These calculated values have been blurred a little, so none is exact.

Approximate r2SCAN+rVV10 with HSE06 band edges valence offset (film less substrate) for Pnma LaFeO3(001) on R-3m Ba3V2O8(01-12): 1.95 eV.
Turning to Mg_Ge or Mg_Si at the Si0.5Ge0.5/Ge(001) heterointerface (1.55×10¹⁴ per cm²) (remark: the alloy is an ordered stand-in), the approximate r2SCAN meta-GGA segregation energy (from the interior of Si0.5Ge0.5) amounts to about -0.42 eV.
For Bi4Te3(10-14) (R-3m) on a SiO2(101) (I-42d) substrate, we find the approximate r2SCAN+rVV10 with HSE06 band edges conduction offset (film less substrate) to be about -3.0 eV.
The approximate HSE06 hybrid DFT binding energy (positive if they attract) (between neutral defects) for a complex of Sn-site Al and Sn-site In in rutile SnO2 is 1.1 eV.
